Estimated by a model fitted to DFT

ML-DFT-r2SCAN gives vanadium interstitial migration in zinc-blende InP (q = 0) a migration barrier of 1.04 eV.
ML-estimated DFT-HSE06 predicts that Cu on Ga's site next to Hf on Ga's site in wurtzite GaN (space group P63mc) has a binding energy Eb (positive = bound) for Cu_{Ga}²⁻ + Hf_{Ga}⁺ ⇌ (Cu_{Ga}–Hf_{Ga})⁻ of 1.08 eV.
ML-predicted DFT-HSE06 predicts that Mg on Ti's site next to interstitial C in tetragonal SrTiO3 (space group I4/mcm) has a binding energy Eb (positive = bound) for Mg_{Ti}²⁻ + C_{i}⁺ ⇌ (Mg_{Ti}–C_{i})⁻ of 0.4 eV.
ML-predicted DFT-HSE06 gives the S–Mg complex (S_{O}–Mg_{Be}) in wurtzite BeO (space group P63mc) a binding energy Eb (positive = bound) for neutral pair from neutral constituents of 0.09 eV.
estimated DFT-HSE06 predicts that Cd on Hf's site next to Sc on Hf's site in monoclinic HfO2 (space group P21/c) (remark: shallow levels aren't counted) has a trap level Et − Ev (+/2+) of 0.08 eV.
ML-DFT-HSE06 predicts that Li on Ga's site next to a vacancy of Ga in beta-Ga2O3 (space group C2/m) (remark: shallow levels aren't counted) has a trap level Et − Ev (0/+) of 1.45 eV.
surrogate DFT-HSE06 predicts that the Ni–Ag complex (Ni_{Si}–Ag_{Si}) in HfSiO4 (space group I41/amd) (remark: shallow levels aren't counted) has a trap level Et − Ev (-/0) of 1.35 eV.
estimated DFT-HSE06 predicts that the Cu–Be complex (Cu_{i}–Be_{Zn}) in cubic ZnTe (remark: shallow levels aren't counted) has a trap level Et − Ev (-/+) of 1.92 eV.